The numbers that follow are not calculations or measurements: all are machine-learned estimates of what the specified method would give. Some random noise has been added.

Density functional theory with ML-estimated r2SCAN+rVV10 puts the relaxed work of separation (cost per unit area of detaching the film, with the impurity on the more favourable face) for MgF$_2$(100) coated with Ga(010), with an amount of hydrogen equivalent to 1/4 ML at the boundary (remark: this method failed a lab check: a work of adhesion's change between two substrates) at about 0.2 J/m^2.
Note that the ML-estimated r2SCAN+rVV10 relaxed work of separation for the Ta(110)/Ti-terminated Ti$_2$AlN(0001) stack with 11.8 atoms/nm² of boron between the layers (remark: this method has passed no lab check, and failed one on pairs that react) is 6.1 J/m^2.
The entry for the F_Se substitutional defect next to the copper-on-W substitution in 1L-WSe$_2$ records the ML-estimated hybrid DFT (HSE06) pair binding strength (energy by which the neutral pair lies below its separate neutral constituents) as about 2.6 eV.
The entry for Mo(110) on NbC(001) with boron impurities at 1.0e15 cm⁻² trapped beneath the film (remark: this method has passed no lab check, and failed one on pairs that react) records the ML-estimated r2SCAN+rVV10 work of separation (relaxed separated slabs minus the joined interface, per unit area, with the impurity on its preferred side) as about 3.94 J/m^2.
Going by ML-estimated DFT (r2SCAN), the energy of segregation (dopant at the optimal interface site minus dopant in the semiconductor) for the NbB/Si(100) interface with an extra chlorine atom between lattice sites (remark: an idealized interface) should be about -3.1 eV.
System: magnesium occupying one Si site at the plane of contact between NbGe$_2$ and Si(111) (remark: an idealized interface); functional: ML-estimated DFT (r2SCAN); solute segregation energy (energy with the dopant at its preferred interface site less that with it in the semiconductor): -2.6 eV.
According to ML-estimated DFT (r2SCAN), the work of separation (relaxed, with the impurity staying on whichever surface gives the lower energy) for the interface between TiN(001) and LiTaO$_3$(11$\bar{2}$0) containing 6.2e14 oxygen atoms per square centimetre (remark: not checked against measurements) equals 1.7 J/m^2.
